Fe(110) on In2O3(11−20) (corundum structure) was studied in ML-r2SCAN+rVV10 with HSE06 band edges, where its electron Schottky barrier equals -0.68 eV.
The (401) surface of Mg3PPt2 in Pnma was studied in ML-r2SCAN meta-GGA, where its surface energy equals 1.01 J/m2.
Within ML-r2SCAN meta-GGA, the (111) surface of cubic RhCu₃ in Pm3̄m is found to have a surface energy of 1.68 J/m2.
Within ML-HSE06 with spin–orbit coupling, the Ga₀.₇₅In₀.₂₅P/AlAs interface, coherently strained to (001)-oriented InSb (remark: this method failed a lab check) is found to have a ΔEc (AlAs relative to In₀.₂₅Ga₀.₇₅P) of 0.41 eV.
Within ML-r2SCAN meta-GGA, the As–Pt exchange defect in tetragonal SrPt₂As₂ in I4/mmm (charge: 0) is found to have an antisite pair formation energy (nearby sites) of 1.25 eV.
Within ML-r2SCAN+rVV10 with HSE06 band edges, hexagonal MoTe₂ (0001) on a rhombohedral RbDyO₂ (0001) substrate (remark: 4f levels left out) is found to have a ΔEv (MoTe₂ relative to RbDyO₂) of -0.21 eV.
An oxygen-site vacancy (V_O) in orthorhombic Ag₂WO₄ in Fddd (growth conditions giving the lowest defect formation energy) was studied in ML-r2SCAN with HSE06 band edges (remark: further charges may be stable), where its formation energy with the Fermi level at midgap equals 2.71 eV.
The (303̄1) surface of hexagonal Lu₄Ni₃Si₂PI in P6̄m2 was studied in ML-r2SCAN meta-GGA, where its surface energy equals 1.14 J/m2.
Within ML-r2SCAN meta-GGA, tetragonal BaTeRu₂ in P4/mmm is found to have an enthalpy of formation of -0.22 eV atom⁻¹.
β-Al0.5In0.5GaO3/β-Al1.5In0.25Ga0.25O3 on β-Al0.75Ga1.25O3(001) was studied in an ML model of a dielectric-dependent hybrid with spin–orbit coupling (remark: this method failed a lab check), where its ΔEv (β-Al₀.₅In₀.₅GaO₃ relative to β-Al₁.₅In₀.₂₅Ga₀.₂₅O₃) equals 0.58 eV.
Within ML-r2SCAN+D3, As₂₈Se₇₂ glass (remark: a learned potential made the glass) is found to have a predicted bandgap energy with band tails omitted of 1.62 eV.
Within an ML model of a dielectric-dependent hybrid with spin–orbit coupling, the KTaO₃/K₀.₅Ag₀.₅Ta₀.₅Nb₀.₅O₃ interface, coherently strained to (001)-oriented K₀.₅Ag₀.₅SbO₃ (remark: this method failed a lab check) is found to have a ΔEc (K₀.₅Ag₀.₅Ta₀.₅Nb₀.₅O₃ relative to KTaO₃) of -0.32 eV.
Within ML-r2SCAN+rVV10, monoclinic SrPbO₂ in P2₁/c is found to have a conduction-band effective mass of 0.61 m₀.
trigonal RbLiIn₂I₈ in P3̄ was studied in ML-r2SCAN+rVV10, where its mh* equals 2.18 m₀.
39.7Al₂O₃·19K₂O·22.2SiO₂·19MgO glass was studied in ML-r2SCAN+rVV10 (remark: a learned potential made the glass), where its volumetric mass density equals 2.56 g/cm^3.
Within ML-r2SCAN+rVV10 with HSE06 band edges, P63/mmc WS2(0001) on P213 FeSi(100) is found to have a ΔEv (WS₂ relative to FeSi) of -0.09 eV.
rhombohedral TiSi₂GeO₈ in R3̄c (temperature: 300) was studied in ML-r2SCAN meta-GGA, where its directionally averaged lattice thermal conductivity κl at room temperature for a monoisotopic composition (Peierls–Boltzmann equation, r2SCAN) equals 18.7 W/(m K).
The (112̄0) surface of trigonal Zn₄CdS₅ in P3m1 (from the bulk band edges) was studied in ML-r2SCAN meta-GGA, where its IP equals 5.98 eV.
Within ML-r2SCAN meta-GGA, monoclinic NaCr₅S₈ in Cm is found to have a conduction-band effective mass of 2.52 m₀.
Within ML-r2SCAN meta-GGA, BaSrGe2Bi in F222 is found to have a rigidity modulus of 18.9 GPa.
The (10-14) surface of MoTiC2 in R-3m was studied in ML-DFT (PBEsol), where its surface energy equals 1.54 J/m2.
The (001) surface of monoclinic Hf₃NiGe₃ in C2/m was studied in ML-BEEF-vdW, on RPBE's structures, where its energy of adsorption Ead of oxygen at the BEEF-vdW level equals -1.65 eV.
Within ML-r2SCAN meta-GGA, orthorhombic Nb₈V₈IrPt in Amm2 is found to have a bulk modulus B0 of 205 GPa.
a cubic V₃Ge (111)/half-Heusler YPtSb (110) Schottky contact was studied in ML-r2SCAN+rVV10 with HSE06 band edges (remark: this method failed a lab check), where its electron Schottky barrier equals 0.71 eV.
Al₀.₆₆P₀.₃₄O₁.₃₆₁N₀.₃₁₉ glass was studied in an ML model of a learned potential, where its volumetric mass density equals 2.87 g/cm^3.
The (0001) surface of Mn12Ge5 in R32 was studied in ML-r2SCAN meta-GGA, where its surface energy equals 1.26 J/m2.
Within ML-r2SCAN with HSE06 band edges, LaIr₅ on AlGaAs₂ (110) (remark: this method failed a lab check) is found to have an electron Schottky barrier of 0.83 eV.
Within ML-r2SCAN meta-GGA, orthorhombic RbCuZrSe₃ in Cmcm is found to have an εs of 56.6.
Within ML-HSE06 with spin–orbit coupling, GaAs0.25Sb0.75/GaSb on Ge(110) (remark: this method failed a lab check) is found to have a ΔEv (GaAs₀.₂₅Sb₀.₇₅ relative to GaSb) of -0.21 eV.
60Y₂O₃·40Al₂O₃ glass was studied in ML-r2SCAN with HSE06's shift (remark: a learned potential made the glass; this method failed a lab check), where its predicted Eg (Tauc) equals 5.55 eV.
Within ML-r2SCAN meta-GGA, the a-HfO₂/Tl₃Nb interface (remark: a learned potential made the glass) is found to have an ideal work of separation with unrelaxed surfaces of 0.43 J/m2.
orthorhombic AcIn₈Bi₇Te₃Se₂₁ in Pnma was studied in ML-r2SCAN+rVV10, where its mh* equals 1.67 m₀.